Estimates for ideal, clean interfaces

crystal, method, remark, ideal work of separation [J/m2]
hexagonal TiSe (10-10)/cubic V3Si (100) interface, estimated r²SCAN+rVV10, -, 2.69
cubic NaCl (100)/orthorhombic LiC (101) interface, estimated r²SCAN+rVV10, -, 0.42
orthorhombic K2SO4 (001)/trigonal BaMg2Bi2 (10-11) interface, estimated r²SCAN+rVV10, -, 0.45
Pm-3m FeCo(110) on I4/mcm W5Si3(110), estimated r²SCAN+rVV10, -, 4.51
Bi (0001)/TiSi2 (111) (C49 structure), estimated r²SCAN+rVV10, "this method has passed no lab check, and failed one on pairs that react", 0.68
Fm-3m Tl2PtCl6(100) on Fm-3m SrS(100), estimated r²SCAN+rVV10, -, 0.32
monoclinic Nb6C5 (021)/cubic Cu (111) interface, estimated r²SCAN+rVV10, -, 2.79
rhombohedral CaPtF6 (01-12)/rhombohedral Ba3As2O8 (0001) interface, estimated r²SCAN+rVV10, -, 0.35
Ca (001)/ZrO2 (100) (polar orthorhombic hafnia structure), estimated r²SCAN+rVV10, this method failed a lab check: a work of adhesion's change between two substrates, 1.51
cubic Fe (111)/cubic HoHg (111) interface, estimated r²SCAN+rVV10, -, 3.07
Pmmn CuTe(001) on Pnna BiNbO4(110), estimated r²SCAN+rVV10, this method failed a lab check: work of separation, 0.28
I4/mmm MoSi2(001) on P-421c Pd4Se(001), estimated r²SCAN+rVV10, -, 4.46